Rough figures, taken from calculations and perturbed at random.

For the metastable transition level below conduction band (+3/+2) for In on Ga's site next to interstitial Ga in wurtzite GaN (P63mc), the approximate HSE06 value is about 1.01 eV.
Note on a substitutional Mg impurity (Ge or Si site) at the Ge-on-Si(111) interface (2D concentration of 1.95×10¹⁴ atoms per cm²): segregation energy (from the interior of Si) with approximate r²SCAN is -0.99 eV.
According to approximate r²SCAN, the segregation energy (from the interior of Si) for H as an interstitial at the interface of Si on Si0.75Ge0.25(001) (0.83×10¹⁴ per cm²) (remark: the alloy is an ordered stand-in) equals 0.01 eV.
Approximate HSE06 + SOC electron barrier from the first layer into the second for Zn0.875Mg0.125S0.6875Te0.3125/Zn0.375Cd0.4375Mg0.1875S on ZnSe(001): about -0.16 eV.
Here the conduction offset (film less substrate) for the CdZnTe2(100) [P-4m2] [zincblende (110)]/BiOF(001) [P4/nmm] heterointerface is given by approximate r²SCAN+rVV10 with HSE06 band edges as 0.36 eV.
The predicted segregation energy from the bulk for Ga for Si in plane 3 (site 3, with 4 Si as neighbours) at a contact of amorphous Ni0.50Si0.50 on Si, sample 4, using approximate r²SCAN (VASP, unrelaxed), is about -0.08 eV.
The approximate HSE06 data give the binding energy (positive if they attract) (between neutral defects) for Hf on Ga's site next to a vacancy of Ga in beta-Ga2O3 (C2/m) (remark: Hf_Ga–v_Ga can rearrange into a lower defect; v_Ga can rearrange into a lower defect) as 3.9 eV.
